TlAgTiSe₃ (P2₁/m, monoclinic) by ML-DFT-r2SCAN => hole density of states mass 1.24 m_e
TiGe23N32 (P-43m) by ML-DFT-r2SCAN => hole density of states mass 6.3 m_e